Estimated by a model fitted to DFT

{"formula": "α-quartz SiO2", "case": "one Lu atom in place of a host Si atom with one S atom in place of a host O atom as its nearest neighbour", "xc": "ML-predicted HSE06", "remark": "shallow levels aren't counted", "transition level above valence band (+2/+1) [eV]": 1.35}
{"formula": "β-Ga2O3", "case": "first-neighbour pair formed by P on the Ga sublattice and Y substituting for Ga", "xc": "ML-HSE06", "remark": "shallow levels aren't counted", "ε(+2/0) above the valence band maximum [eV]": 3.63}
{"formula": "monoclinic HfO2", "case": "complex of a nitrogen atom occupying an oxygen site and a N_i interstitial", "xc": "estimated HSE06", "remark": "shallow levels aren't counted", "ε(+1/0) above the valence band maximum [eV]": 2.42}
{"formula": "rock-salt MgO", "case": "vacancy left by a missing O atom paired with substitutional Zr on the Mg site at nearest-neighbour distance", "xc": "surrogate HSE06", "remark": "shallow levels aren't counted", "energy of the +1/0 transition above the valence band top [eV]": 5.29}
{"formula": "4H-SiC", "sg": "P63mc", "case": "Cl at a C site paired with interstitial N", "xc": "estimated HSE06", "remark": "shallow levels aren't counted", "transition level for +2/+1 relative to the VBM [eV]": 1.99}